NbPd3(112) with a Pd13Te3(100) overlayer, lattice match 3 by ML-r²SCAN+rVV10 (remark: this method failed a lab check) -> work of separation 3.50 J m⁻²
Fr2K4SiSn2P6 in P4mm by ML-r²SCAN+rVV10 -> orientation-averaged linear expansion coefficient α(300 K) 22.7 ×10⁻⁶ K⁻¹
V4H8CuF2P2O2 in P21/c by ML-r²SCAN+rVV10 -> ΔH_f -1.02 eV per atom
B2O2S in P-1, (100) face, from the bulk band edges by ML-r2SCAN -> VBM depth below vacuum 6.74 eV
AlIn8Ca2 in P4/mmm by ML-r2SCAN -> ΔH_f -0.28 eV per atom
monolayer WSi2N4 on TiSe2 by ML-r²SCAN+rVV10 with HSE06 band edges (remark: this method failed a lab check) -> n-type barrier height 2.32 eV
RuMg3O5 in Cmc21 by ML-r2SCAN -> predicted electronic band gap 0.31 eV
Ba2NbGe2MoO10 in I41/amd by ML-r2SCAN -> clamped-ion permittivity ε_∞ computed with the r2SCAN functional 4.69
Fm-3m SrF2(111) on P63mc CdSe(11-20) by ML-r²SCAN+rVV10 with HSE06 band edges -> valence band discontinuity ΔE_v (positive if higher in SrF2) -3.91 eV
YZr2TaO8 in P2/c by ML-r2SCAN -> static dielectric constant κ 22.7
C4H3O2N2Br in P21 by ML-r²SCAN+rVV10 -> compression modulus 15.2 GPa
ZrCu5/4H-SiC(0001) contact by ML-r²SCAN with HSE06 band edges (remark: this method failed a lab check) -> n-type barrier height 1.42 eV